Estimated by a model fitted to DFT

Formula & Method & Remark & Result \\
\hline
Na(100) on Cu(110) & ML-predicted r²SCAN+rVV10 & - & work of separation (WoS) 1.28 J/m^2 \\
Tl(0001) on YCo$_{5}$(10-10) & ML-predicted r²SCAN+rVV10 & - & work of separation (WoS) 2.37 J/m^2 \\
C2/m NbAs2(20-1) on Fm-3m MgS(100) & ML-predicted r²SCAN+rVV10 & this method failed a lab check: work of separation & work of separation (WoS) 0.42 J/m^2 \\
CuPd(110) on TaC(001) (rock salt structure) & ML-predicted r²SCAN+rVV10 & this method has passed no lab check, and failed one on pairs that react & interfacial cleavage energy 2.81 J/m^2 \\
InTe(100) on SiC(100) (F-43m) & ML-predicted r²SCAN+rVV10 & this method failed a lab check: work of separation & work of separation (WoS) 2.72 J/m^2 \\
CsHgF$_{3}$(100) on Ca$_{4}$Al$_{6}$O$_{13}$(100) & ML-predicted r²SCAN+rVV10 & - & work of separation (WoS) 1.76 J/m^2 \\
InP(110) on Ca$_{3}$SnO(110) & ML-predicted r²SCAN+rVV10 & - & work of separation (WoS) 1.02 J/m^2 \\
PbTe(110) on LaFeO$_{3}$(100) & ML-predicted r²SCAN+rVV10 & - & work of separation (WoS) 0.65 J/m^2 \\
HoHg(110) on TiTc(100) & ML-predicted r²SCAN+rVV10 & - & work of separation (WoS) 3.44 J/m^2 \\
P42/nmc HfO2(100) on Pa-3 MgSe2(110) & ML-predicted r²SCAN+rVV10 & - & work of separation (WoS) 1.15 J/m^2 \\
Pt$_{2}$Si(112) on PtTe$_{2}$(0001) & ML-predicted r²SCAN+rVV10 & - & work of separation (WoS) 1.18 J/m^2 \\
Pm-3m BaNbO3(110) on I-4 Zr3Te(101) & ML-predicted r²SCAN+rVV10 & - & work of separation (WoS) 1.59 J/m^2 \\
Cr$_{5}$B$_{3}$(001) on NaCl(100) & ML-predicted r²SCAN+rVV10 & this method failed a lab check: work of separation & work of separation (WoS) 0.64 J/m^2 \\
BeO(0001)B on GaF$_{3}$(01-12) & ML-predicted r²SCAN+rVV10 & - & work of separation (WoS) 0.69 J/m^2 \\
HoMg(100) on Hf$_{5}$Ge$_{3}$(10-10) & ML-predicted r²SCAN+rVV10 & - & work of separation (WoS) 2.84 J/m^2 \\
Ni(111) on Sb(01-15) & ML-predicted r²SCAN+rVV10 & - & work of separation (WoS) 2.09 J/m^2 \\
Fm-3m ScB12(110) on Pna21 CdP2(110) & ML-predicted r²SCAN+rVV10 & this method failed a lab check: work of separation & work of separation (WoS) 1.96 J/m^2 \\
TaO$_{2}$(110) on TeO$_{3}$(01-12) & ML-predicted r²SCAN+rVV10 & this method failed a lab check: work of separation & work of separation (WoS) 4.16 J/m^2 \\
Ni$_{2}$Si(001) on MnPt(110) & ML-predicted r²SCAN+rVV10 & - & work of separation (WoS) 3.75 J/m^2 \\
R-3m KSmS2(10-14) on Pm-3m BaZrO3(100) & ML-predicted r²SCAN+rVV10 & - & work of separation (WoS) 1.34 J/m^2 \\
Pnma NiSi(001) on Pm-3m Ni3Ge(110) & ML-predicted r²SCAN+rVV10 & - & work of separation (WoS) 4.27 J/m^2 \\
Mo$_{3}$Ga(110) on Cu(100) & ML-predicted r²SCAN+rVV10 & - & work of separation (WoS) 3.92 J/m^2 \\
AlGaN$_{2}$(010) [wurtzite (10-10)] on B$_{6}$P(01-12) & ML-predicted r²SCAN+rVV10 & - & work of separation (WoS) 3.49 J/m^2 \\
SrAg$_{5}$(0001) on InF$_{3}$(0001) & ML-predicted r²SCAN+rVV10 & this method failed a lab check: work of separation & work of separation (WoS) 1.62 J/m^2 \\